Approximate values from a learned model (not simulated directly).

With ML-r2SCAN meta-GGA, we obtain for a neutral missing Co atom in monoclinic Co₄Ge₅ (cobalt germanide) (C2/m) (Co-rich) a defect formation enthalpy ΔHf of 0.7 eV.

Calculations on a neutral missing Se atom in monoclinic ordered Zn₀.₁₂₅Cd₀.₈₇₅Te₀.₆Se₀.₄ (Pm) (Se-rich) with ML-r2SCAN meta-GGA yield a defect formation enthalpy ΔHf of 2.7 eV.

With ML-r2SCAN meta-GGA, we obtain for a neutral Ga vacancy in GaAl3N4 (Pm) (Ga-rich) a defect formation enthalpy ΔHf of 7.6 eV.

Calculations on a neutral missing O atom in monoclinic Al₆SnO₁₁ (aluminum tin oxide) (C2/m) (O-rich) with ML-r2SCAN meta-GGA yield a defect formation enthalpy ΔHf of 5.0 eV.